Nb<sub>3</sub>Tl<sub>3</sub>SiO<sub>7</sub>F<sub>8</sub> (space group Fm-3, cubic) by ML-r²SCAN and r²SCAN+rVV10 => static k value 23.4
amorphous In<sub>38</sub>C<sub>13</sub>N<sub>32</sub>H<sub>17</sub> (ρ = 2.983 g/cm³) by ML-r²SCAN (remark: a learned potential made the glass) => dielectric constant κ (static) 17.3
LaSc<sub>0.75</sub>Y<sub>0.25</sub>O<sub>3</sub>/Ba<sub>0.5</sub>Sr<sub>0.5</sub>Zr<sub>0.25</sub>Sn<sub>0.75</sub>O<sub>3</sub> (substrate: Sr<sub>0.5</sub>Pb<sub>0.5</sub>TiO<sub>3</sub>(001)) by an ML model of a dielectric-dependent hybrid+SOC (remark: this method failed a lab check) => E<sub>c</sub>(Ba<sub>0.5</sub>Sr<sub>0.5</sub>Zr<sub>0.25</sub>Sn<sub>0.75</sub>O<sub>3</sub>) - E<sub>c</sub>(LaSc<sub>0.75</sub>Y<sub>0.25</sub>O<sub>3</sub>) -1.68 eV
amorphous In<sub>17</sub>Sb<sub>36</sub>Te<sub>23</sub>Se<sub>24</sub> by ML-r²SCAN+rVV10 (remark: a learned potential made the glass) => mass density 5.80 g cm⁻³